Machine-learning estimates, not calculations

* Pm-3n Nb3Pt(110) on F-43m InP(110): ML-predicted r²SCAN+rVV10 (remark: this method failed a lab check: work of separation) work of separation 3.2 J/m²
* film of Nb₆C₅ (110) on NiS (11-20): ML-predicted r²SCAN+rVV10 work of separation 2.76 J/m²